Q: What does ML-r2SCAN give for ScCu$_7$F$_{12}$ (R$\bar{3}$)?
A: The single-crystal elastic constant C13 is 42 GPa.

Q: What does ML-r2SCAN give for CoNb$_2$ (I4/mcm)?
A: The single-crystal elastic constant C13 is 146 GPa.

Q: What does ML-r2SCAN give for Ag$_2$Cs$_3$F$_7$ (I4/mmm)?
A: The single-crystal elastic constant C13 is 31 GPa.

Q: What does ML-r2SCAN give for Sn$_3$O$_5$Te (Cmm2)?
A: The single-crystal elastic constant C13 is 51 GPa.

Task: estimate the ML-r²SCAN+rVV10 result for C$_{14}$H$_{14}$Mn$_2$N$_2$S$_{16}$P$_2$ (P$\bar{1}$).
Answer: single-crystal elastic constant C13 8 GPa

Task: estimate the ML-r2SCAN result for Si$_2$RuNb$_4$O$_9$ (P4/mmm).
Answer: single-crystal elastic constant C13 139 GPa

Q: What does ML-r²SCAN+rVV10 give for Cd$_2$ZnSe$_2$S (Cmc2$_1$)?
A: The single-crystal elastic constant C13 is 43 GPa.

Task: estimate the ML-r2SCAN result for MnNi2InAs (P4/mmm).
Answer: single-crystal elastic constant C13 81 GPa